Estimated by a model fitted to DFT

| Compound | Theory | Remark | Work of separation [J/m²] |
|---|---|---|---|
| tetragonal CoF<sub>2</sub> (100)/cubic RuSi (100) | ML-estimated r2SCAN+rVV10 | - | 0.9 |
| P4/mbm YB4(001) on P21/m Nb2Se3(10-1) | ML-estimated r2SCAN+rVV10 | - | 1.8 |
| tetragonal Fe<sub>2</sub>B (101)/cubic LiF (100) | ML-estimated r2SCAN+rVV10 | this method failed a lab check: work of separation | 0.4 |
| hexagonal Ti<sub>3</sub>SiC<sub>2</sub> (0001)/rhombohedral Pt<sub>3</sub>Te<sub>4</sub> (0001) | ML-estimated r2SCAN+rVV10 | - | 2.8 |
| P42/nmc ZrO2(100) on Pa-3 MgSe2(110) | ML-estimated r2SCAN+rVV10 | - | 1.1 |
| rhombohedral Ni<sub>3</sub>S<sub>2</sub> (10-11)/cubic CoCr<sub>2</sub>O<sub>4</sub> (100) | ML-estimated r2SCAN+rVV10 | this method failed a lab check: work of separation | 1.4 |
| hexagonal Zr<sub>2</sub>InN (10-10)/tetragonal NbP (001) | ML-estimated r2SCAN+rVV10 | - | 2.1 |
| tetragonal ZrAl<sub>3</sub> (001)/cubic YAg (100) | ML-estimated r2SCAN+rVV10 | - | 2.7 |
| cubic YbHg (100)/orthorhombic CrB<sub>4</sub> (101) | ML-estimated r2SCAN+rVV10 | - | 2.7 |
| cubic NaBr (110)/tetragonal BaTiO<sub>3</sub> (110) | ML-estimated r2SCAN+rVV10 | - | 0.9 |
| P6/mmm TaB2(0001) on P-3m1 PtSe2(0001) | ML-estimated r2SCAN+rVV10 | - | 2.6 |
| cubic PrCd (111)/cubic Na (110) | ML-estimated r2SCAN+rVV10 | - | 0.9 |